Values estimated by a neural network for materials that may not exist

crystal	symmetry	method	volume [Å³ per atom]
Ba4SI3	R-3m, #166	ML-r²SCAN+rVV10	40
La2Rh2Ni	C2/m, #12	ML-DFT (r2SCAN)	21
Ga6AlTcSi8O28	P1	ML-DFT (r2SCAN)	11
YMn4Ga8	I4/mmm, #139	ML-DFT (r2SCAN)	16
RaPa2N4	Fd-3m, #227	ML-DFT (r2SCAN)	19
Ca2IrGa	R3m	ML-rev-vdW-DF2	28
CeEr4Mg3Ni4Pb2	P2_1/c, #14	ML-DFT (r2SCAN)	21
KCuO2	Cmcm, #63	ML-r²SCAN+U+rVV10	17
AlV2O6	Cm	ML-r²SCAN+U	12
LaY2Au3	P4/mmm, #123	ML-DFT (r2SCAN)	24
Sc4Ir2Zn3Sn4	P-43m, #215	ML-r²SCAN+rVV10	20
ZnHF3	P2_1/c, #14	ML-r²SCAN+U+rVV10	10.1
ordered Ca2AgZn0.5Mg0.5	R-3m, #166	ML-DFT (r2SCAN)	26
RbHfFe2Ag3Se6	Pmc2_1, #26	ML-r²SCAN+rVV10	25
Zr2IrIn3	R-3m, #166	ML-DFT (r2SCAN)	21
K2LiAlBi2	Ibam, #72	ML-r²SCAN+rVV10	32